Surrogate-model predictions

ML-estimated r2SCAN+rVV10 predicts that Nb3Se4 (11-20) with a PdGe (011) overlayer has a work of separation of 1.01 J/m².
ML-estimated r2SCAN+rVV10 gives Ga4GeO8 (20-1) with a TiRu (111) overlayer (remark: this method failed a lab check: work of separation) a work of separation of 1.69 J/m².
ML-estimated r2SCAN+rVV10 predicts that Ti (0001) with a Nb3Si (100) overlayer has a work of separation of 4.37 J/m².
ML-estimated r2SCAN+rVV10 predicts that P63/mcm Nb5N6(10-10) on I-42m Cu2WS4(001) (remark: this method failed a lab check: work of separation) has a work of separation of 1.41 J/m².
ML-estimated r2SCAN+rVV10 predicts that Nb21S8 (100) with a Sn (101) overlayer has a work of separation of 2.21 J/m².
ML-estimated r2SCAN+rVV10 gives Pnma PtGe(001) on Fm-3m NdS(100) a work of separation of 1.58 J/m².
ML-estimated r2SCAN+rVV10 predicts that MgO (100) with a Pd3S (001) overlayer (remark: this method failed a lab check: work of separation) has a work of separation of 0.88 J/m².
ML-estimated r2SCAN+rVV10 predicts that InPS4 (100) with a CrBr3 (0001) overlayer has a work of separation of 0.17 J/m².